Read every value below as a machine-learned estimate of what the stated method would give, not as a calculation or measurement. Some random noise has been added.

System: Co on the Ge site paired with a Pt interstitial defect in zinc-blende Si$_{0.5}$Ge$_{0.5}$ (ordered alloy phase); functional: ML-estimated HSE; binding energy (positive if they attract) (between neutral defects): 1.8 eV.
The predicted total cluster binding energy for a vacancy with three Te and one Bi on neighbouring lattice sites in Si (remark: all defects neutral), using ML-estimated HSE, is 10.4 eV.
When a single zinc interstitial attached to a complex of one vacancy and three Bi on adjoining lattice sites in diamond cubic Si (Fd-3m) is treated with ML-estimated HSE, the attachment energy (one extra neutral interstitial joining a neutral cluster, positive if bound) is about 2.7 eV.
Here the pair binding energy (neutral pair from neutral constituents, energy cost of separating the pair) for vanadium on Ge's site next to interstitial Ru in diamond-cubic Ge (Fd-3m) is given by ML-estimated HSE as 1.6 eV.
The value we adopt for the ML-estimated HSE association energy (neutral defects, > 0 is attractive) of a B_Ge-Fe_i pair in α-Ge is about 1.2 eV.
According to ML-estimated HSE, the binding energy (positive if they attract) (between neutral defects) for an yttrium substitutional on silicon paired with a hydrogen substitutional on silicon (YSi–HSi) in zinc-blende SiGe (long-range-ordered alloy) equals 1.89 eV.
